Within ML-r²SCAN, the (131) surface of Nd2ZrO5 [Cmcm] is found to have a γ_surf of 0.95 J m-2. Fm-3m LiCl(100) on Fm-3m SrCl2(110) was studied in ML-r2SCAN+rVV10 with HSE06 band edges, where its valence-band edge of LiCl above that of SrCl2 equals -0.14 eV.